Task: estimate the ML-r²SCAN result for the (11-20) facet of Sr2Sn (#194).
Answer: surface energy σ 0.59 J m-2

Task: estimate the ML-GGA-PBEsol result for the (100) facet of Li2MgZnTe2PdPt (#1).
Answer: surface energy σ 0.59 J m-2

Task: estimate the ML-r²SCAN result for the (101) facet of AuIn17As6S36 (#6).
Answer: surface energy σ 0.23 J m-2

Task: estimate the ML-r²SCAN result for the (110) facet of Y3Cu3Ga8 (#71).
Answer: surface energy σ 1.20 J m-2

Task: estimate the ML-r²SCAN+U result for the (10-1) surface of Y2CuFeO6 (P21/c).
Answer: surface energy σ 1.47 J m-2

Task: estimate the ML-r²SCAN+U+rVV10 result for the (20-21) facet of nickelous nitrate (#154).
Answer: surface energy σ 0.32 J m-2

Q: What does ML-r²SCAN give for the (001) facet of Sb2YGa (#5)?
A: The surface energy σ is 0.62 J m-2.

Task: estimate the ML-r²SCAN result for the (001) facet of Mg23ZnSb4As4N8 (#123).
Answer: surface energy σ 0.81 J m-2

Q: What does ML-r²SCAN give for the (001) facet of Mn4Ir3Ga2 (#2)?
A: The surface energy σ is 1.74 J m-2.

Q: What does ML-r²SCAN+rVV10 give for the (10-11) facet of dysprosium hexacyanocobaltate(III) (#194)?
A: The surface energy σ is 0.91 J m-2.

Q: What does ML-GGA-PBEsol give for the (001) surface of Ti4C5 (I4/m)?
A: The surface energy σ is 1.78 J m-2.

Task: estimate the ML-r²SCAN result for the (10-11) facet of ZrInB (#164).
Answer: surface energy σ 1.46 J m-2

Task: estimate the ML-r²SCAN result for the (112) facet of Sc4RuH5 (#87).
Answer: surface energy σ 1.21 J m-2

Task: estimate the ML-r²SCAN result for the (100) surface of Fe7Ni (Im-3m).
Answer: surface energy σ 2.57 J m-2

Task: estimate the ML-GGA-PBEsol result for the (102) facet of HoZrMg (#62).
Answer: surface energy σ 1.28 J m-2

Task: estimate the ML-GGA-PBEsol result for the (0001) facet of Ce5As3O (#193).
Answer: surface energy σ 1.01 J m-2

Task: estimate the ML-GGA-PBEsol result for the (100) facet of MnGe53 (#216).
Answer: surface energy σ 1.07 J m-2

Q: What does ML-r²SCAN give for the (20-1) facet of Ag3AuCd (#11)?
A: The surface energy σ is 0.90 J m-2.

Task: estimate the ML-r²SCAN result for the (101) surface of Zr3Ti3Mg (I4122).
Answer: surface energy σ 1.65 J m-2

Task: estimate the ML-r²SCAN result for the (001) facet of Mg2Mn2V5O15 (#12).
Answer: surface energy σ 0.83 J m-2

Task: estimate the ML-r²SCAN result for the (001) facet of Co3Sb5As (#10).
Answer: surface energy σ 0.92 J m-2

Task: estimate the ML-r²SCAN result for the (112) surface of TlCdBr2Cl (P4/mmm).
Answer: surface energy σ 0.16 J m-2

Task: estimate the ML-r²SCAN+rVV10 result for the (001) facet of AsI (#114).
Answer: surface energy σ 0.15 J m-2

Task: estimate the ML-r²SCAN result for the (021) facet of MgZnBe2Se4 (#31).
Answer: surface energy σ 0.42 J m-2